Machine-learning estimates for possibly hypothetical materials (not simulated directly).

ML-hybrid DFT (HSE06) gives tetragonal Ba2NiScAsO3 in P4/nmm a predicted band gap of 0.0 eV.

ML-hybrid DFT (HSE06) gives tetragonal Lu5CN4 in P4/nmm a predicted band gap of 0.0 eV.

ML-HSE06 with spin-orbit coupling predicts that monoclinic PdSeS in P2_1 has a predicted band gap of 1.1 eV.

ML-hybrid DFT (HSE06) gives monoclinic SrCa2Mg3GeAu7 in Cc a predicted band gap of 0.0 eV.

ML-hybrid DFT (HSE06) predicts that rhombohedral SmOF (remark: 4f levels left out) has a predicted band gap of 6.3 eV.

ML-hybrid DFT (HSE06) predicts that triclinic GaIn17Al6O36 in P1 has a predicted band gap of 3.4 eV.

ML-DD-r2SCANH gives trigonal AlB16N16 in P3m1 a predicted band gap of 1.7 eV.

ML-hybrid DFT (HSE06) gives monoclinic Ca4La6Mg5Mn5C5 in C2 a predicted band gap of 0.0 eV.